Machine-learning estimates for known or invented materials (not calculations)

ML-DFT (r2SCAN) predicts that AlAsO4 [I41/a] has a r2SCAN-BTE orientationally averaged lattice thermal conductivity at 300 K in the isotopically pure limit of 11.7 W/m·K.